Neural-network predictions for real and hypothetical materials

ML-r2SCAN predicts that the Zr-V-Pd compound ZrVPd4 in C2/m has a resistivity times mean free path along worst axis of 25 ×10⁻¹⁶ Ω m².
ML-r2SCAN gives Sc3Al2ZnSi3Ir3 in P1 a resistivity times mean free path along worst axis of 37 ×10⁻¹⁶ Ω m².
ML-r2SCAN gives the Ba-Ir-In-Sn compound BaIrIn2Sn in Imm2 a resistivity times mean free path along worst axis of 23 ×10⁻¹⁶ Ω m².
ML-r2SCAN predicts that SrSi2Ni8Au6 in P63/mmc has a resistivity times mean free path along worst axis of 23 ×10⁻¹⁶ Ω m².
ML-r2SCAN gives the Zn-Co-Ni compound Zn2Co2Ni in Cmcm a resistivity times mean free path along worst axis of 14 ×10⁻¹⁶ Ω m².
ML-r2SCAN predicts that Ti4Ge2IrPbO3 in P-42m has a resistivity times mean free path along worst axis of 169 ×10⁻¹⁶ Ω m².
ML-r2SCAN gives the Ca-Pd-Au compound Ca3Pd7Au2 in R-3m a resistivity times mean free path along worst axis of 25 ×10⁻¹⁶ Ω m².
ML-r2SCAN predicts that OTi2Pt2In3 in Amm2 has a resistivity times mean free path along worst axis of 49 ×10⁻¹⁶ Ω m².
ML-r2SCAN predicts that the calcium bismuth rhodium germanide Ca2BiRh4Ge3 in P-4m2 has a resistivity times mean free path along worst axis of 38 ×10⁻¹⁶ Ω m².
ML-r2SCAN gives Si2NiIrPt7 in R-3m a resistivity times mean free path along worst axis of 18 ×10⁻¹⁶ Ω m².
ML-r2SCAN predicts that Gd2Ge12P7 in P-6 has a resistivity times mean free path along worst axis of 266 ×10⁻¹⁶ Ω m².
ML-r2SCAN gives the Pd-Pt-Au compound Pd4PtAu in P4/mmm a resistivity times mean free path along worst axis of 10 ×10⁻¹⁶ Ω m².
ML-r2SCAN predicts that the lanthanum vanadium gold germanide La2VAu3Ge4 in P-4m2 has a resistivity times mean free path along worst axis of 124 ×10⁻¹⁶ Ω m².
ML-r2SCAN gives the Pt-Ni compound Pt5Ni6 in Cmmm a resistivity times mean free path along worst axis of 11 ×10⁻¹⁶ Ω m².
ML-r2SCAN gives YTi4ZnIrRh in R-3m a resistivity times mean free path along worst axis of 29 ×10⁻¹⁶ Ω m².
ML-r2SCAN+rVV10 gives La10Ge2As2PSe5 in P-42m a resistivity times mean free path along worst axis of 34 ×10⁻¹⁶ Ω m².
ML-r2SCAN predicts that Cu6AgAl12 in R-3 has a resistivity times mean free path along worst axis of 17 ×10⁻¹⁶ Ω m².
ML-r2SCAN predicts that the Nd-Ni-Ga compound NdNiGa5 in P4/mmm has a resistivity times mean free path along worst axis of 21 ×10⁻¹⁶ Ω m².
ML-r2SCAN gives the Sr-Ga-Al compound Sr6Ga2Al in Immm a resistivity times mean free path along worst axis of 69 ×10⁻¹⁶ Ω m².
ML-r2SCAN gives the Mg-Ir-Ga compound MgIr2Ga6 in C2/m a resistivity times mean free path along worst axis of 28 ×10⁻¹⁶ Ω m².
ML-r2SCAN+rVV10 gives Ba4SbN4 in C2/m a resistivity times mean free path along worst axis of 554 ×10⁻¹⁶ Ω m².
ML-r2SCAN predicts that ZnSiAl in I4mm has a resistivity times mean free path along worst axis of 7 ×10⁻¹⁶ Ω m².
ML-r2SCAN predicts that the calcium ruthenium germanide Ca3Ru2Ge3 in Cmcm has a resistivity times mean free path along worst axis of 62 ×10⁻¹⁶ Ω m².
ML-r2SCAN predicts that NiIrAu in P4/nmm has a resistivity times mean free path along worst axis of 17 ×10⁻¹⁶ Ω m².
ML-r2SCAN gives the Hf-Fe-Al compound Hf2FeAl8 in P4/mmm a resistivity times mean free path along worst axis of 28 ×10⁻¹⁶ Ω m².
ML-r2SCAN predicts that the La-Ir-Sn compound La5Ir2Sn in I4/mcm has a resistivity times mean free path along worst axis of 31 ×10⁻¹⁶ Ω m².
ML-r2SCAN gives the scandium gold arsenide ScAuAs2 in P4/nmm a resistivity times mean free path along worst axis of 56 ×10⁻¹⁶ Ω m².
ML-r2SCAN gives the V-Fe-Ga compound V6Fe5Ga in Immm a resistivity times mean free path along worst axis of 15 ×10⁻¹⁶ Ω m².
ML-r2SCAN+rVV10 predicts that the indium antimonide In2Sb in I4/mmm has a resistivity times mean free path along worst axis of 14 ×10⁻¹⁶ Ω m².
ML-r2SCAN gives the lanthanum rhodium palladium silicide LaRhPdSi2 in I-4m2 a resistivity times mean free path along worst axis of 16 ×10⁻¹⁶ Ω m².
ML-r2SCAN gives Ca4La2Ni3Te4Pd4 in C2 a resistivity times mean free path along worst axis of 182 ×10⁻¹⁶ Ω m².
ML-r2SCAN predicts that Zr7ZnInCu4 in P63mc has a resistivity times mean free path along worst axis of 35 ×10⁻¹⁶ Ω m².